# Predictions of a model fitted to DFT for known or invented materials (not first-principles results)

barium titanium molybdenum oxide Ba2TiMoO6 [I4/mmm] by ML-r²SCAN+U and HSE06 → high-frequency dielectric constant 5.9
Pr2NbO4(AsO4) [I-4m2] by ML-r²SCAN → high-frequency dielectric constant 3.5
Lu2B4O9 [P-1] by ML-HSE → high-frequency dielectric constant 3.2
calcium gadolinium titanium oxide Ca8Gd2Ti2O13 [Cc] by ML-PBEsol+U → high-frequency dielectric constant 5.0
Li3Ag15IF17 [P31m] by ML-r²SCAN → ε∞ (r2SCAN) 4.2
CuMgBe2AlO5 [R3m] by ML-r²SCAN → ε∞ (r2SCAN) 3.9
Cs2Ca2Si3O9 [Pc] by ML-r²SCAN → high-frequency dielectric constant 2.6
Li3MgZrNb3S4O24 [P2] by ML-r²SCAN → high-frequency dielectric constant 3.4